# Output of a DFT surrogate for known or invented materials (not simulated directly)

## amorphous titanium aluminum oxide (Al/(Ti+Al) = 0.31)
ML-r²SCAN+rVV10 results
remark: a learned potential made the glass
formation energy relative to the pure elements: -3.27 eV per atom

## amorphous niobium titanium tantalum oxide (Ti/(Nb+Ti+Ta) = 0.39, Ta/(Nb+Ti+Ta) = 0.13)
ML-r²SCAN+rVV10 results
remark: a learned potential made the glass
formation energy relative to the pure elements: -3.03 eV per atom

## amorphous Ge40Si10Ag6S44
ML-r²SCAN+rVV10 results
remark: a learned potential made the glass
formation energy relative to the pure elements: -0.19 eV per atom

## amorphous aluminum boron silicon oxide (B/(Al+B+Si) = 0.39, Si/(Al+B+Si) = 0.17)
ML-r²SCAN+rVV10 results
remark: a learned potential made the glass
formation energy relative to the pure elements: -2.88 eV per atom

## amorphous Ga-Ge-Se-As (30 at.% Ge, 22 at.% Se and 13 at.% As, balance Ga)
ML-r²SCAN+rVV10 results
remark: a learned potential made the glass
formation energy relative to the pure elements: -0.17 eV per atom

## amorphous Hf47Ta42Si11 oxide
ML-r²SCAN+rVV10 results
remark: a learned potential made the glass
formation energy relative to the pure elements: -3.32 eV per atom

## amorphous Al38Bi29P20B13 oxide
ML-r²SCAN+rVV10 results
remark: a learned potential made the glass
formation energy relative to the pure elements: -2.43 eV per atom

## amorphous Zr-Ti-W (40 at.% Ti and 19 at.% W, balance Zr)
ML-r2SCAN results
remark: a learned potential made the glass
formation energy relative to the pure elements: 0.18 eV per atom

## amorphous niobium lutetium oxide (Lu/(Nb+Lu) = 0.47)
ML-r²SCAN+rVV10 results
remark: a learned potential made the glass
formation energy relative to the pure elements: -3.28 eV per atom

## amorphous Te-Al (39 at.% Al, balance Te)
ML-r²SCAN+rVV10 results
remark: a learned potential made the glass
formation energy relative to the pure elements: -0.37 eV per atom

## amorphous Ge<sub>0.185</sub>C<sub>0.696</sub>N<sub>0.12</sub>:H (8 at.% H, mass density 2.891 g cm⁻³)
ML-r²SCAN+rVV10 results
remark: a learned potential made the glass
formation energy relative to the pure elements: 0.34 eV per atom

## amorphous La47Cu28Si25 oxide
ML-r²SCAN+rVV10 results
remark: a learned potential made the glass
formation energy relative to the pure elements: -3.07 eV per atom